BiSbTeS2 (space group R-3m) was studied in ML-HSE06 with spin-orbit coupling where it matters, averaged at 300 K, over all directions, where its mean hole mass in HSE06 equals 0.42 mₑ.